# A fitted model's guesses for materials that may not exist (not first-principles results)

We ran ML-r²SCAN on monoclinic La₆Ir₂In intermetallic (#12) and found that its cohesive energy including spin-orbit coupling is 4.81 eV/atom. When orthorhombic Mn₂SiRu₂Pt₄Au₂ (#47) is calculated with ML-r²SCAN, the cohesive energy including spin-orbit coupling is 4.98 eV/atom. When CaYIrPt (F-43m) is calculated with ML-r²SCAN, the cohesive energy including spin-orbit coupling is 5.29 eV/atom. We ran ML-r²SCAN on tetragonal chromium nickel arsenide CrNi₃As₄ (#123) and found that its cohesive energy including spin-orbit coupling is 3.79 eV/atom. When trigonal titanium cobalt nitride Ti₃CoN₂ (#164) is calculated with ML-r²SCAN, the cohesive energy including spin-orbit coupling is 6.07 eV/atom. When Ta12RhC6N4 (Cmcm) is calculated with ML-r²SCAN, the cohesive energy including spin-orbit coupling is 7.65 eV/atom. We ran ML-r2SCAN+rVV10 on trigonal cadmium barium telluride CdBa₄Te₅ (#156) and found that its cohesive energy including spin-orbit coupling is 3.85 eV/atom. When MgTiAuAg (P4mm) is calculated with ML-r²SCAN, the cohesive energy including spin-orbit coupling is 3.56 eV/atom. When monoclinic Y₂RhAl intermetallic (#11) is calculated with ML-r²SCAN, the cohesive energy including spin-orbit coupling is 4.92 eV/atom. When rhombohedral InAg₆IrPdAu (#166) is calculated with ML-r²SCAN, the cohesive energy including spin-orbit coupling is 3.34 eV/atom. We ran ML-r²SCAN on orthorhombic lanthanum phosphide La₃P₅ (#43) and found that its cohesive energy including spin-orbit coupling is 4.95 eV/atom. When hexagonal Hf₄C₂AsS (#187) is calculated with ML-r²SCAN, the cohesive energy including spin-orbit coupling is 6.93 eV/atom. When orthorhombic Fe₆Mn₅Sn intermetallic (#71) is calculated with ML-r²SCAN, the cohesive energy including spin-orbit coupling is 3.81 eV/atom. We ran ML-r²SCAN on Ca3ScSn12 (P4/mmm) and found that its cohesive energy including spin-orbit coupling is 3.26 eV/atom. When Rb4SnAuAs2 (C2/m) is calculated with ML-r2SCAN+rVV10, the cohesive energy including spin-orbit coupling is 2.57 eV/atom. We ran ML-r²SCAN on tetragonal Ca₃ScGa₄ intermetallic (#123) and found that its cohesive energy including spin-orbit coupling is 3.18 eV/atom.